| crystal | space group | functional | remark | result |
|---|---|---|---|---|
| amorphous 54.5SnO<sub>2</sub>–21.4In<sub>2</sub>O<sub>3</sub>–15.6ZnO–8.4Al<sub>2</sub>O<sub>3</sub> (mol%) | - | ML-r2SCAN+rVV10 | a learned potential made the glass | E-modulus 120 GPa |
| AgAuCa<sub>2</sub>Sb<sub>2</sub>(001) surface | Pm | ML-r2SCAN | - | hydrogen adsorption energy calculated with the r²SCAN functional 0.13 eV |
| Rb2SiSe2S | C2/m | ML-r2SCAN+rVV10 | without LO-TO splitting | top zone-centre optical mode 559 1/cm |
| Ga<sub>9</sub>P<sub>4</sub>Ru<sub>6</sub>Sc<sub>7</sub> | P4<sub>2</sub>/mmc | ML-r2SCAN | - | K<sub>0</sub> 136 GPa |
| amorphous Si<sub>33</sub>H<sub>48</sub>N<sub>19</sub> (ρ = 1.798 g/cm³) | - | ML-r2SCAN+rVV10 | a learned potential made the glass | formation energy relative to the pure elements -0.35 eV atom⁻¹ |
| two-layer Sn<sub>2</sub>As<sub>2</sub>Se<sub>5</sub> | - | ML-r2SCAN+rVV10 | this method failed a lab check | separation work 0.335 J m⁻² |
| CaO<sub>8</sub>P<sub>2</sub>Si | C2/m | ML-r2SCAN | without LO-TO splitting | top zone-centre optical mode 1233 1/cm |
| amorphous 80.2ZrO<sub>2</sub>–12Al<sub>2</sub>O<sub>3</sub>–7.8La<sub>2</sub>O<sub>3</sub> (mol%) | - | ML-r2SCAN+rVV10 | a learned potential made the glass | density ρ 5.26 g cm⁻³ |
| Ag<sub>8</sub>CuMg<sub>2</sub> | Pmmn | ML-r2SCAN | - | estimated bandgap energy 0.00 eV |
| Y3Sc2AsS6 | C2221 | ML-HSE06 | - | estimated bandgap energy 1.18 eV |
| NiSi<sub>2</sub>(110)–monolayer GaSe interface | - | ML-r2SCAN+rVV10 | - | rigid work of separation 0.33 J m⁻² |
| cubic Tl2PtCl6(111) on cubic Fe(110) | - | ML-r2SCAN+rVV10 | this method failed a lab check | interface separation energy 1.58 J m⁻² |